A fitted model's guesses (not calculations):

We ran ML-r2SCAN with HSE06's shift on a-Se74S22In4 (remark: a learned potential made the glass; this method failed a lab check) and found that its estimated Tauc-plot optical bandgap is 1.52 eV.
We ran ML-r²SCAN on CaN2Zn3 (P4/mmm, No. 123) and found that its shear modulus G is 57 GPa.
We ran ML-r²SCAN on amorphous Si84Sr16 oxynitride with 13% N (remark: a learned potential made the glass) and found that its form. energy is -2.70 eV per atom.
We ran ML-r2SCAN+U on K2PtV2O7 (P-42_1m, No. 113) and found that its hole effective mass m_p* is 7.0 mₑ.
When CrIn3Ga2NiCl14 (C2/c, No. 15) is calculated with ML-r2SCAN+U, the hole effective mass m_p* is 5.5 mₑ.
We ran ML-r2SCAN+rVV10 on Fm-3m Co2MnSi(111) on Pmc21 AlGaN2(010) [wurtzite (10-10)] (remark: this method failed a lab check) and found that its work of interfacial separation is 2.80 J/m2.
When Mg2Al2S5 (2L) is calculated with ML-r2SCAN+rVV10 (remark: this method failed a lab check), the interlayer separation energy is 0.246 J/m2.
When a (2 1 1)-oriented surface of Y2AuCu2 (P4/mbm, No. 127) is calculated with ML-r²SCAN, the specific surface energy is 1.18 J/m2.
When arsenene monolayer/CuZn (110) is calculated with ML-r2SCAN+rVV10, the rigid work of separation is 0.86 J/m2.
When CsPbLuCl6 (P312, No. 149) is calculated with ML-r2SCAN+rVV10, the formation enthalpy is -2.16 eV per atom.
When a neutral missing Cr atom in CrAlOSe (P4/nmm, No. 129) (Cr-rich) is calculated with ML-r²SCAN, the ΔE_f is 0.17 eV.
When a-Ta2O5-In2O3 (molar ratio 80:20) is calculated with ML-r2SCAN+rVV10 (remark: a learned potential made the glass), the E is 94 GPa.